* film of hexagonal Ho(10-10) on post-perovskite CaPtO3(110): ML-r2SCAN+rVV10 shortest distance across 2.0 Å
* film of cubic Ni3Ge(110) on orthorhombic InPO4(010), fit 2: ML-r2SCAN+rVV10 shortest distance across 1.9 Å
* film of tetragonal TiAl3(112) on tetragonal AlInAs2(100) [zincblende (110)]: ML-r2SCAN+rVV10 shortest distance across 2.5 Å
* Pnma BaBr2(101) on P3221 SiO2(10-11), fit 2: ML-r2SCAN+rVV10 shortest distance across 2.2 Å
* film of B1 KF(100) on TaN(11-20) [P-62m]: ML-r2SCAN+rVV10 shortest distance across 2.7 Å
* P21/c SrBiO3(010) on F-43m AlP(100): ML-r2SCAN+rVV10 shortest distance across 1.7 Å
* film of orthorhombic Nb2B3(010) on cubic RbCl(100): ML-r2SCAN+rVV10 shortest distance across 2.7 Å
* film of orthorhombic Gd3NbO7(010) on cubic LiBr(100): ML-r2SCAN+rVV10 shortest distance across 1.8 Å
* film of hexagonal La(0001) on simple cubic Po(100): ML-r2SCAN+rVV10 shortest distance across 3.1 Å
* film of anti-ThCr2Si2-type La2BiO2(101) on B2 NdCd(100): ML-r2SCAN+rVV10 shortest distance across 2.4 Å
* film of trigonal SnS2(0001) on cubic SrSe(100): ML-r2SCAN+rVV10 shortest distance across 3.4 Å
* film of orthorhombic SrZnO2(001) on tetragonal HgCdTe2(001) [zincblende (100)]: ML-r2SCAN+rVV10 shortest distance across 2.3 Å